Approximate values from a learned model for possibly hypothetical materials.

1. Be2 Po1 Te1 (P-42m, tetragonal): ML-r²SCAN and r²SCAN+rVV10 electronic part of the relative permittivity (ε_el) 7.65